Output of a DFT surrogate for known or invented materials

With ML-r²SCAN shifted to the HSE06 gap, we obtain for KRbZn<sub>2</sub>Co<sub>2</sub>H<sub>12</sub> (#104) a direct optical absorption coefficient α at λ = 589 nm of 0.0 per μm.
Calculations on a Nb dopant on a W site in α-zirconium tungstate (under the most favorable growth conditions for the defect) with ML-r²SCAN with HSE06 band edges (remark: further charges may be stable) yield a defect formation energy of the +2 charge state for E<sub>F</sub> at the valence band edge of -0.44 eV.
With ML-r²SCAN+rVV10, we obtain for Ga<sub>6</sub>Hg<sub>6</sub>Se<sub>13</sub>S<sub>2</sub> (#13) (at a temperature of 300 K) a median mean free path Λ of thermal energy carriers of 12.5 nm.
Calculations on CuZn<sub>2</sub>GaS<sub>4</sub> (#82) with ML-r²SCAN yield a vibrational free energy at 50 K of 39.6 meV per atom.
Calculations on a Ti<sub>2</sub>AlN (10-10) (P6<sub>3</sub>/mmc)/AlN (10-10) (P6<sub>3</sub>mc) Schottky contact with ML-r²SCAN+rVV10 with HSE06 band edges (remark: this method failed a lab check) yield a hole barrier height of 3.17 eV.
Calculations on ScRh<sub>4</sub>Co (#12) with ML-r²SCAN yield a stiffness matrix element C<sub>66</sub> of 103.0 GPa.
With ML-r²SCAN, we obtain for ZrBa<sub>2</sub> (#71) a V/N of 44.1 Å3/atom.
With ML-r²SCAN+rVV10, we obtain for Cd<sub>4</sub>SSe<sub>3</sub> (#160) a stiffness matrix element C<sub>33</sub> of 84 GPa.